# Machine-learning estimates for real and hypothetical materials

At the ML-r2SCAN meta-GGA level, the (001) face of gallium(III) arsenide [Pbam, orthorhombic] shows an ionization potential of 5.14 eV.